## amorphous Si₀.₉Ta₀.₁O₁.₂₅N₀.₅₃ on InGaAs₂
ML-r²SCAN with hybrid band edges results
remark: a learned potential made the glass; this method failed a lab check
conduction band offset (Si₀.₉Ta₀.₁O₁.₂₅N₀.₅₃ relative to InGaAs₂): 3.35 eV

## amorphous P0.7Y0.3O2.2 on InGaP2
ML-r²SCAN with hybrid band edges results
remark: a learned potential made the glass; this method failed a lab check
conduction band offset (P₀.₇Y₀.₃O₂.₂ relative to InGaP₂): 3.92 eV

## amorphous ZnZrO₃ on GaN
ML-r²SCAN with hybrid band edges results
remark: a learned potential made the glass; this method failed a lab check
conduction band offset (ZnZrO₃ relative to GaN): 0.98 eV

## amorphous Sm0.8Ti0.2O1.6 on 4H-SiC
ML-r²SCAN with hybrid band edges results
remark: a learned potential made the glass; this method failed a lab check; 4f levels left out
conduction band offset (Sm₀.₈Ti₀.₂O₁.₆ relative to 4H-SiC): -0.01 eV

## amorphous TmTaO₄ on 1L-WS₂
ML-r²SCAN with hybrid band edges results
remark: a learned potential made the glass; this method failed a lab check; 4f levels left out
conduction band offset (TmTaO₄ relative to WS₂): 1.64 eV

## amorphous HfₓSi₁₋ₓO₂ (x = 0.9) on 4H-SiC
ML-r²SCAN with hybrid band edges results
remark: a learned potential made the glass; this method failed a lab check
conduction band offset (Hf₀.₉Si₀.₁O₂ relative to 4H-SiC): 1.08 eV

## amorphous La₀.₆Lu₀.₄O₀.₉₁N₀.₃₉ on GaN
ML-r²SCAN with hybrid band edges results
remark: a learned potential made the glass; this method failed a lab check
conduction band offset (La₀.₆Lu₀.₄O₀.₉₁N₀.₃₉ relative to GaN): 0.74 eV

## amorphous Ti₀.₆Ga₀.₄O₁.₈ on GaAs
ML-r²SCAN with hybrid band edges results
remark: a learned potential made the glass; this method failed a lab check
conduction band offset (Ti₀.₆Ga₀.₄O₁.₈ relative to GaAs): 0.87 eV

## amorphous Hf₀.₉Al₀.₁O₁.₁₉N₀.₅₁ on 1L-MoTe₂
ML-r²SCAN with hybrid band edges results
remark: a learned potential made the glass; this method failed a lab check
conduction band offset (Hf₀.₉Al₀.₁O₁.₁₉N₀.₅₁ relative to MoTe₂): 1.45 eV

## amorphous Al₀.₅Tm₀.₅O₁.₂₉N₀.₁₄ on GaN
ML-r²SCAN with hybrid band edges results
remark: a learned potential made the glass; this method failed a lab check; 4f levels left out
conduction band offset (Al₀.₅Tm₀.₅O₁.₂₉N₀.₁₄ relative to GaN): 1.80 eV

## amorphous B0.9Sc0.1O1.29N0.14 on monolayer WSe2
ML-r²SCAN with hybrid band edges results
remark: a learned potential made the glass; this method failed a lab check
conduction band offset (B₀.₉Sc₀.₁O₁.₂₉N₀.₁₄ relative to WSe₂): 2.47 eV

## amorphous Nb₀.₇Si₀.₃O₂.₃₅ on InGaAs₂
ML-r²SCAN with hybrid band edges results
remark: a learned potential made the glass; this method failed a lab check
conduction band offset (Nb₀.₇Si₀.₃O₂.₃₅ relative to InGaAs₂): 1.63 eV

## amorphous Ga0.9Y0.1O1.5 on GaN
ML-r²SCAN with hybrid band edges results
remark: a learned potential made the glass; this method failed a lab check
conduction band offset (Ga₀.₉Y₀.₁O₁.₅ relative to GaN): 0.49 eV

## amorphous Al₀.₅Zr₀.₅Te₁.₀₇N₀.₄₆ on 4H-SiC
ML-r²SCAN with hybrid band edges results
remark: a learned potential made the glass; this method failed a lab check
conduction band offset (Al₀.₅Zr₀.₅Te₁.₀₇N₀.₄₆ relative to 4H-SiC): 0.24 eV

## amorphous P₀.₇Ta₀.₃O₁.₈ on 1L-MoS₂
ML-r²SCAN with hybrid band edges results
remark: a learned potential made the glass; this method failed a lab check
conduction band offset (P₀.₇Ta₀.₃O₁.₈ relative to MoS₂): 1.70 eV

## amorphous Ho0.6Mg0.4O1.3 on 4H-SiC
ML-r²SCAN with hybrid band edges results
remark: a learned potential made the glass; this method failed a lab check; 4f levels left out
conduction band offset (Ho₀.₆Mg₀.₄O₁.₃ relative to 4H-SiC): -0.08 eV